A fitted model's guesses for real and hypothetical materials (not first-principles results)

ML-r2SCAN+rVV10 gives Tl(0001) on Ta2C(01−12) (anti-CdI2 structure) (remark: this method failed a lab check) a reversible work per unit area to separate the interface into two free surfaces of 2.10 J m-2.
ML-r2SCAN+rVV10 predicts that a Ca (111)/PbO (001) stack (remark: this method failed a lab check) has a reversible work per unit area to separate the interface into two free surfaces of 0.45 J m-2.
ML-r2SCAN+rVV10 gives a Re (0001)/W2C (111) stack (remark: this method failed a lab check) a reversible work per unit area to separate the interface into two free surfaces of 4.38 J m-2.
ML-r2SCAN+rVV10 predicts that Os(0001) on V-ended SrVO3(001) (cubic perovskite structure) (remark: this method failed a lab check) has a reversible work per unit area to separate the interface into two free surfaces of 2.25 J m-2.
ML-r2SCAN+rVV10 predicts that a CuZn (110)/LaGaO3 (010) stack (remark: this method failed a lab check) has a reversible work per unit area to separate the interface into two free surfaces of 1.97 J m-2.
ML-r2SCAN+rVV10 gives a Cd (0001)/NbSi2 (0001) stack (remark: this method failed a lab check) a reversible work per unit area to separate the interface into two free surfaces of 1.71 J m-2.
ML-r2SCAN+rVV10 gives a CuAu (101)/Sn-terminated CaSnO3 (010) stack (remark: this method failed a lab check) a reversible work per unit area to separate the interface into two free surfaces of 1.43 J m-2.
ML-r2SCAN+rVV10 predicts that CuAu(101) on PtCoO2(11−20) (delafossite structure) (remark: this method failed a lab check) has a reversible work per unit area to separate the interface into two free surfaces of 2.01 J m-2.
ML-r2SCAN+rVV10 predicts that CoAl(110) on C(0001) (graphite structure) (remark: this method failed a lab check) has a reversible work per unit area to separate the interface into two free surfaces of 0.39 J m-2.
ML-r2SCAN+rVV10 predicts that a CuZn (110)/MgF2 (100) stack (remark: this method failed a lab check) has a reversible work per unit area to separate the interface into two free surfaces of 0.27 J m-2.
ML-r2SCAN+rVV10 gives Zn(0001) on Ti5Si3(10−10) (Mn5Si3 structure) (remark: this method failed a lab check) a reversible work per unit area to separate the interface into two free surfaces of 2.32 J m-2.
ML-r2SCAN+rVV10 gives a Co (0001)/Ca-terminated CaSnO3 (010) stack (remark: this method failed a lab check) a reversible work per unit area to separate the interface into two free surfaces of 1.20 J m-2.